Estimates for ideal, clean interfaces

cubic Li2S(111)/C54 RuAl2(001) | ML-estimated r2SCAN+rVV10 | work of separation 0.57 J/m²
rhombohedral BaNiF6(11-20)/t-ZrO2(101) | ML-estimated r2SCAN+rVV10 | work of separation 0.78 J/m²
orthorhombic IrGe(001)/loellingite FeAs2(010) | ML-estimated r2SCAN+rVV10 (remark: this method failed a lab check: work of separation) | work of separation 1.92 J/m²
tetragonal CaO2(001)/orthorhombic Te2SO7(010) | ML-estimated r2SCAN+rVV10 | work of separation 0.22 J/m²
Pm-3m MgPd(110) on Fm-3m Cu(110) | ML-estimated r2SCAN+rVV10 | work of separation 2.86 J/m²
rhombohedral BaTiO3(11-20)/cubic CeO2(110) | ML-estimated r2SCAN+rVV10 | work of separation 1.57 J/m²
hexagonal NbAu2(11-20)/tetragonal Mo5Si3(110) | ML-estimated r2SCAN+rVV10 | work of separation 3.9 J/m²
face-centered cubic Au(111)/hexagonal K3Bi(0001) | ML-estimated r2SCAN+rVV10 (remark: this method failed a lab check: work of separation) | work of separation 0.96 J/m²
D88 Ti5Si3(0001)/monoclinic NbTe2(20-1) | ML-estimated r2SCAN+rVV10 | work of separation 2.04 J/m²
Na(110) deposited on diamond-type C(110) | ML-estimated r2SCAN+rVV10 (remark: this method failed its lab check) | work of separation 1.56 J/m²
L12 TmIn3(100)/fcc Cu(100) | ML-estimated r2SCAN+rVV10 | work of separation 2.55 J/m²
tetragonal TiGa3(112)/pyrochlore Bi2Ir2O7(100) | ML-estimated r2SCAN+rVV10 | work of separation 2.78 J/m²
Fm-3m Na2Te(110) on P21/c As2Se3(010) | ML-estimated r2SCAN+rVV10 | work of separation 0.3 J/m²
hexagonal WN(10-12)/tetragonal BaTiO3(100) | ML-estimated r2SCAN+rVV10 (remark: this method failed a lab check: work of separation) | work of separation 3.17 J/m²
perovskite Ti3AlN(110)/monoclinic Nb2Se(001) | ML-estimated r2SCAN+rVV10 | work of separation 2.67 J/m²
monoclinic HfZrO4(001) [ferroelectric hafnia (100)]/SiO2(001) [P41212] | ML-estimated r2SCAN+rVV10 | work of separation 3.18 J/m²